Machine-learning estimates, not calculations

h-BN, Be_B-Mn_i complex by estimated HSE06 (remark: shallow levels aren't counted) → charge transition level (+1/0) below the conduction band minimum 2.33 eV
polar orthorhombic HfO2, complex of a Mo atom occupying a Hf site and substitutional Te on the O sublattice by ML-predicted HSE06 → binding energy (attraction positive) for Mo_Hf(-4) + Te_O(-2) → Mo_Hf–Te_O(-6) 0.96 eV
α-quartz SiO2, complex of Cu at a Si site and a C_i interstitial by ML-estimated HSE06 → stabilization energy of the pair in Cu_Si(-2) + C_i(+1) → Cu_Si–C_i(-1) 4.6 eV
crystalline InGaZnO4, with Ga and Zn ordered in rows, Li at a site normally held by In and substitutional Sn on the In site on neighbouring sites by surrogate HSE06 → binding energy (positive if they attract) (Li_In(-1) + Sn_In(+1) → Li_In–Sn_In(0)) 0.47 eV
BAs, Ni substituting B and migrating via a B vacancy carrying total charge -2, zinc-blende by ML-predicted r2SCAN → diffusion barrier 3.41 eV
hafnon (HfSiO4), carbon replacing a silicon atom next to phosphorus at a hafnium site by ML-HSE06 → complex binding energy for total charge +1 0.86 eV
w-AlN, As on N's site next to interstitial H by ML-HSE06 (remark: shallow levels aren't counted) → transition level above valence band (+1/-1) 3.37 eV
SiC (P63mc), tin migration by the vacancy mechanism, 4H, on Si's site, paired with a vacancy of Si, charge +2 by ML-predicted HSE06 → energy barrier for diffusion (excluding formation) 6.93 eV
rutile TiO2 (P42/mnm), nearest-neighbor pair of a Sr_Ti substitution and Ge in place of one Ti atom by ML-HSE06 (remark: shallow levels aren't counted) → transition level above valence band (0/-2) 0.79 eV
monoclinic ZrO2, Mg on Zr's site next to Nb on Zr's site by ML-estimated HSE06 → energy lowering upon pairing, Mg_Zr(0) + Nb_Zr(+1) → Mg_Zr–Nb_Zr(+1) 0.18 eV
zinc-blende CdTe, 1NN complex of C occupying one Cd site with a single Hf atom replacing Cd by ML-predicted HSE06 → energy gain upon C_Cd(0) + Hf_Cd(+2) + e⁻ → C_Cd–Hf_Cd(+1) 0.51 eV
cuprite Cu2O, nearest-neighbor pair of a F interstitial and Nb substituting for Cu by ML-estimated HSE06 → binding energy (positive if they attract) (Nb_Cu(+2) + F_i(-1) → Nb_Cu–F_i(+1)) 1.35 eV
wurtzite ZnO (P63mc), P_Zn substitutional defect next to an extra Mn atom between lattice sites by ML-estimated HSE06 → pair binding energy at total charge +5 -1.88 eV
bixbyite Y2O3, single Ge atom replacing Y and the Na-on-Y substitution on neighbouring sites by ML-HSE06 (remark: shallow levels aren't counted) → transition level above valence band (-1/-3) 4.16 eV
bulk 2H-MoS2, P_Mo-Re_Mo pair by estimated HSE06 (remark: shallow levels aren't counted) → 0/-1 charge-state transition energy above the VBM 1.41 eV
β-Ga2O3, complex of Ti at a site normally held by Ga and substitutional P on the Ga site at nearest-neighbour separation by ML-estimated HSE06 → binding energy, neutral complex from neutral partners 0.11 eV
wurtzite GaN, Te_N-V_Ga complex by ML-predicted HSE06 (remark: shallow levels aren't counted) → position of the -1/-2 level above the VBM 2.32 eV
zinc-blende ZnS, Li interstitial, q = +1 by surrogate r2SCAN → migration enthalpy 0.62 eV
ZnTe (F-43m), migration of interstitial Be, zinc-blende, charge 0 by ML-predicted r2SCAN → migration barrier 0.63 eV
Co (P63/mmc), Li hopping via vacancies, hcp, on Co's site, paired with a vacancy of Co by estimated r2SCAN → migration barrier 0.87 eV
Al2O3, 0 state of the interstitial Zr atom, θ-phase by ML-predicted r2SCAN → migration barrier 0.88 eV
Ge-I, complex of substitutional Na on the Ge sublattice and a vacant Ge site by ML-estimated HSE06 (remark: shallow levels aren't counted) → location of ε(-1/-2) above the valence band edge 0.46 eV
rutile GeO2 (P42/mnm), first-neighbour pair formed by substitutional Ga on the Ge site and one Ga atom in place of a host Ge atom by estimated HSE06 → neutral binding energy 0.65 eV
diamond (C), As_C substitutional defect next to one Cr atom in place of a host C atom by ML-predicted HSE06 → pair binding energy at total charge -1 3.02 eV
rhombohedral LaAlO3, nearest-neighbour pair of P on the La sublattice and the Sr-on-Al substitution by estimated HSE06 (remark: shallow levels aren't counted) → E(+1/-1) − E_VBM 3.36 eV
zinc-blende GaAs, complex of C at a Ga site and a Zn_Ga substitution by ML-estimated HSE06 → fixed-charge binding energy for C_Ga(+1) + Zn_Ga(-1) → C_Ga–Zn_Ga(0) 0.41 eV
MgO (Fm-3m), B on Mg's site next to Zr on Mg's site by ML-HSE06 (remark: shallow levels aren't counted) → transition level above valence band (+2/+1) 4.43 eV
Ir, W_Ir–V_Ir pair, fcc by ML-r2SCAN → migration barrier 2.62 eV
ZrSiO4 (I41/amd), +2 state of mobile interstitial Hf, zircon-type by ML-predicted r2SCAN → activation energy for migration 0.51 eV
zinc-blende ZnSe (F-43m), Be_i defect with Lu substituting for Zn as its nearest neighbour by surrogate HSE06 → binding energy when E_F lies at mid-gap -0.72 eV
ZB InP, 1NN complex of the H_i defect with a single As atom replacing In by ML-predicted HSE06 → binding energy (attraction positive) for As_In(0) + H_i(+1) → As_In–H_i(+1) 1.25 eV
bixbyite In2O3, Be_In-Si_In pair by ML-estimated HSE06 → E_B (neutral) 2.1 eV